Surrogate-model predictions

ML-estimated HSE06 hybrid DFT run on wurtzite BeO (space group P6₃mc), O_Be-Zn_Be complex (remark: shallow levels aren't counted) finished: transition level above valence band (0/-1) = 5.56 eV